# Values estimated by a neural network for possibly hypothetical materials

ML-r2SCAN+rVV10 run on Fe3C (010) [Pnma]/WC (10-10) [P-6m2] interface (remark: this method failed a lab check) finished: interface separation energy = 5.12 J m⁻²
ML-r2SCAN+rVV10 run on C2/c Pd5B2(201) on Pm-3m MgPd(111) (remark: this method failed a lab check) finished: interface separation energy = 3.08 J m⁻²
ML-r2SCAN+rVV10 run on In (110) [I4/mmm]/RhF3 (0001) [R-3c] interface (remark: this method failed a lab check) finished: interface separation energy = 2.80 J m⁻²
ML-r2SCAN+rVV10 run on Hf (0001) [P63/mmc]/CrN (100) [Fm-3m] interface (remark: this method failed a lab check) finished: interface separation energy = 3.84 J m⁻²
ML-r2SCAN+rVV10 run on Mg (0001) [P63/mmc]/MnF2 (100) [P42/mnm] interface (remark: this method failed a lab check) finished: interface separation energy = 0.81 J m⁻²
ML-r2SCAN+rVV10 run on Na (111) [Im-3m]/NdCuS2 (001) [P21/c] interface (remark: this method failed a lab check) finished: interface separation energy = 0.89 J m⁻²
ML-r2SCAN+rVV10 run on Nb3Ge (111) [Pm-3n]/CaPdF6 (01-12) [R-3] interface (remark: this method failed a lab check) finished: interface separation energy = 5.78 J m⁻²
ML-r2SCAN+rVV10 run on TaB2 (10-11) [P6/mmm]/ZnGa2Te4 (100) [I-4] interface (remark: this method failed a lab check) finished: interface separation energy = 0.70 J m⁻²
ML-r2SCAN+rVV10 run on KMgF3 (100) [Pm-3m]/LaAlO3 (110) [Pm-3m] interface (remark: this method failed a lab check) finished: interface separation energy = 0.96 J m⁻²
ML-r2SCAN+rVV10 run on BaZnF4 (010) [Cmc21]/PoO2 (111) [Fm-3m] interface (remark: this method failed a lab check) finished: interface separation energy = 0.51 J m⁻²
ML-r2SCAN+rVV10 run on Pnma CaZrO3(010) on Pa-3 RuTe2(100) (remark: this method failed a lab check) finished: interface separation energy = 0.67 J m⁻²
ML-r2SCAN+rVV10 run on I4/mmm Mn2Au(110) on R-3 CaPdF6(12-32) (remark: this method failed a lab check) finished: interface separation energy = 4.11 J m⁻²
ML-r2SCAN+rVV10 run on NdGa2 (0001) [P6/mmm]/CuAlS2 (110) [I-42d] interface (remark: this method failed a lab check) finished: interface separation energy = 1.93 J m⁻²
ML-r2SCAN+rVV10 run on Si (111) [Fd-3m]/Tm2O3 (110) [Ia-3] interface (remark: this method failed a lab check) finished: interface separation energy = 1.83 J m⁻²
ML-r2SCAN+rVV10 run on KMgF3 (100) [Pm-3m]/YScO3 (001) [Pnma] interface, lattice match 3 (remark: this method failed a lab check) finished: interface separation energy = 1.23 J m⁻²
ML-r2SCAN+rVV10 run on AlF3 (01-12) [R-3c]/ZrPb (10-11) [P-6m2] interface (remark: this method failed a lab check) finished: interface separation energy = 0.74 J m⁻²
ML-r2SCAN+rVV10 run on Ac (111) [Fm-3m]/TiPtGe (110) [F-43m] interface (remark: this method failed a lab check) finished: interface separation energy = 2.58 J m⁻²
ML-r2SCAN+rVV10 run on ZnF2 (101) [P42/mnm]/Cu2GeSe3 (010) [Cc] interface (remark: this method failed a lab check) finished: interface separation energy = 0.68 J m⁻²
ML-r2SCAN+rVV10 run on ZnTe (110) [F-43m]/Cu3Al (100) [Pmmn] interface (remark: this method failed a lab check) finished: interface separation energy = 1.17 J m⁻²
ML-r2SCAN+rVV10 run on P63/mmc Er(0001) on Pbcn W2C(101) (remark: this method failed a lab check) finished: interface separation energy = 4.18 J m⁻²
ML-r2SCAN+rVV10 run on Fm-3m LiCl(100) on R-3 ZnSnF6(01-12) (remark: this method failed a lab check) finished: interface separation energy = 0.24 J m⁻²
ML-r2SCAN+rVV10 run on P63/mmc MoSe2(0001) on I-42d ZnGeAs2(110) (remark: this method failed a lab check) finished: interface separation energy = 0.28 J m⁻²
ML-r2SCAN+rVV10 run on Ag (110) [Fm-3m]/RhTe (10-10) [P63/mmc] interface (remark: this method failed a lab check) finished: interface separation energy = 1.42 J m⁻²
ML-r2SCAN+rVV10 run on SrN2O6 (110) [Pa-3]/Li2Te (111) [Fm-3m] interface, lattice match 3 (remark: this method failed a lab check) finished: interface separation energy = 0.32 J m⁻²